Estimates, from a fitted model

ML-estimated bulk modulus K [gigapascals]:
Y0.75Sr0.25, 27.8
Fe3RbSe3Te, 20.9
Zn$_3$As$_{1.8}$P$_{0.2}$, 67
GdCoIn$_5$, 74
Cr$_2$Ga$_2$C, 135
zinc metagermanate (ZnGeO$_3$), 195
VWO4, 210
KCdSbS$_4$ (R-3, rhombohedral), 19.9